- RbVO (C2/m): ML-DD-r2SCANH with spin-orbit coupling energy by which the lowest direct gap exceeds the band gap with the DD-r2SCANH functional 0.08 eV
- CoGeS (Pca2₁), at a temperature of 300 K: ML-r2SCAN meta-GGA frequency ω at which the normalized cumulative κ_L reaches 50% 84 cm^-1
- Mg₄RhPt₃ (P4/mmm): ML-r2SCAN meta-GGA average interband dielectric loss factor ε″ over the 800–2500 nm band 45
- Ca6TbYZn4 (C2/m): ML-r2SCAN meta-GGA imaginary part of the dielectric constant due to interband transitions at 3 eV 4.9
- K₂CaPbO₄ (P2/m): ML-r2SCAN + SOC electronic band gap at the r2SCAN+SOC level 1.7 eV
- CaMn₂Si₄O₁₂ (P1): ML-r2SCAN+U shifted to the HSE06 gap optical constant n at 589 nm 1.8
- Ba₃Zn₃Au₂ (C2/m): ML-r2SCAN meta-GGA density 7.0 g/cm^3
- Al₂Zn₇Cu₅Au₁₃ (Immm): ML-r2SCAN meta-GGA elastic tensor component C11 173 GPa
- orthorhombic CoP: ML-r2SCAN meta-GGA 650 nm reflectance 47 %
- Sc₃Co₄Sn (R3̄m): ML-r2SCAN meta-GGA lowest bulk plasmon energy 15 eV
- Th₂MgGe₆Au₃C₂ (P6̄c2): ML-r2SCAN meta-GGA density 10 g/cm^3
- SrNdMgTaO6 (Pc): ML-r2SCAN meta-GGA (remark: 4f levels left out) non-SOC r2SCAN band gap 4.8 eV
- Ce₃Br₂N₃Cl (P6₃/m): ML-r2SCAN meta-GGA vibrational contribution to the free energy at 200 K 23 meV/atom
- Si₄H₄C₄OF₃ (P1̄): ML-r2SCAN shifted to the HSE06 gap optical absorption edge at 1 μm⁻¹ (direct transitions only) 5.5 eV
- Sc₃Ni₇B₂ (P6₃/mmc): ML-r2SCAN meta-GGA S-wave velocity V_S 3.6 km s⁻¹
- CaMnNiP2 (I-4m2): ML-r2SCAN meta-GGA best-axis ρλ 18 ×10⁻¹⁶ Ω m²